Estimates, from a fitted model

For each compound: ML-estimated shear modulus [GPa]; ML-estimated melting point [K]; ML-estimated Young modulus [gigapascals]; ML-estimated Debye temperature [kelvin]; ML-estimated coefficient of thermal conductivity [W/(m K)]
BaNaF3 30.8 1300 74 352 2.69
Ti2Ni2GaBi 61 1500 160 365 5.7
hexagonal Ti4MgO3 (space group P63/mmc, hexagonal) 97 2100 241 613 7.5
Fe2OC 64 1400 168 442 10.6
InCoNi 54 1200 147 294 20.3
Ti6SiAlN4 127 2400 312 721 7.3
RbCdS2F15 6.7 350 16.7 189 0.84
Nb0.708Ru0.177Eu0.112O0.0018 53 1900 145 282 16.2
In2TeS4 16.7 990 40.6 206 1.05
ScC0.752B0.188 76 2300 190 624 17.1
Ca3Mn3Si6H4O20 42.2 1300 105 516 2.14
LiMo7 94 2200 246 415 68
Bi0.41Sb0.59 17.9 710 49.4 162 11.3
Mn2OsC 117 1800 289 406 15.9
Ti3Ga2 69 1700 177 411 4.66
SrHo2Al2O7 111 2100 268 583 3.54
cubic Mn0.75Os0.25 (space group Fm-3m, cubic) 101 1800 253 398 15.0
Ta3Al0.44Ga0.56C2 130 2500 316 423 11.7
Zr3GeC2 116 2700 282 560 27.0
V2NS 107 2100 267 575 10.1
TaSbCr2O8 115 2000 287 571 6.5
V0.01Cr0.99B2 176 2500 426 940 41.6
AsClO 9.7 420 23.7 192 2.03
SrSi12Ru4 95 1700 233 553 6.2
Ce11Ir3C18 53 1900 135 303 3.30
Fe6Pb5 31.6 1100 83 208 6.0
Nd0.95LuEr0.05O3 78 2500 197 401 2.15
Ru0.12Mg2.88Sb2 17.8 1200 46.3 229 1.46
Hf0.9Tb0.1 48.7 2100 126 224 14.1
CrSb3 40.9 1000 101 247 5.4
orthorhombic Er2HgNi2 (space group Immm, orthorhombic) 36.9 1300 101 224 23.0
TiWO4 99 1900 257 543 3.93